Estimated by a model fitted to DFT

## Pnma Co2Si(001)/P42/mnm MoO2(100) interface
ML-predicted r2SCAN+rVV10 results
work of separation: 2.07 J/m²

## Pa-3 PdAs2(111) on I4/mcm KInTe2(100)
ML-predicted r2SCAN+rVV10 results
remark: this method failed a lab check: work of separation
work of separation: 0.89 J/m²

## Fm-3m ThGe(100) on I4/mmm Sr4As2O(001)
ML-predicted r2SCAN+rVV10 results
remark: this method failed a lab check: work of separation
work of separation: 0.71 J/m²

## P63/mmc V2GaC(10-10) on Pm-3n Nb3Pt(110)
ML-predicted r2SCAN+rVV10 results
work of separation: 3.16 J/m²

## P4/mbm YB4(100) on P63/mmc Sm(0001)
ML-predicted r2SCAN+rVV10 results
work of separation: 2.68 J/m²

## Sr(111) on MgTiO3(10−14) (ilmenite structure)
ML-predicted r2SCAN+rVV10 results
remark: this method failed a lab check: a work of adhesion's change between two substrates
work of separation: 1.12 J/m²

## La(001)–SiO2(101) (α-cristobalite type) interface
ML-predicted r2SCAN+rVV10 results
remark: this method failed a lab check: a work of adhesion's change between two substrates
work of separation: 0.26 J/m²

## Pm-3m Ti3AlC(110)/P6/mmm TaB2(10-12) interface
ML-predicted r2SCAN+rVV10 results
work of separation: 4.81 J/m²

## Ba(110) on SiO2(111) (α-cristobalite structure)
ML-predicted r2SCAN+rVV10 results
remark: this method failed a lab check: a work of adhesion's change between two substrates
work of separation: 1.52 J/m²

## P4/mmm CuAu(101)/P63/mmc Cd(0001) interface
ML-predicted r2SCAN+rVV10 results
work of separation: 1.8 J/m²

## Pnnm Pd2B(010) on P42/mnm CrO2(100)
ML-predicted r2SCAN+rVV10 results
work of separation: 1.49 J/m²

## F-43m CdTe(111)B on P-3m1 Mg3Sb2(10-11)
ML-predicted r2SCAN+rVV10 results
work of separation: 0.79 J/m²

## Im-3m W(110)/I4/mmm Na2HgO2(110) interface
ML-predicted r2SCAN+rVV10 results
remark: this method failed a lab check: work of separation
work of separation: 2.82 J/m²

## P6/mmm SrAg5(11-21)/P63mc AlN(11-20) interface
ML-predicted r2SCAN+rVV10 results
remark: this method failed a lab check: work of separation
work of separation: 1.34 J/m²

## I4/mmm WSi2(001)/Im-3m V(111) interface
ML-predicted r2SCAN+rVV10 results
work of separation: 5.05 J/m²

## P-4m2 InGaAs2(001) [zincblende (100)] on C2/c Li3TaO4(001)
ML-predicted r2SCAN+rVV10 results
work of separation: 0.98 J/m²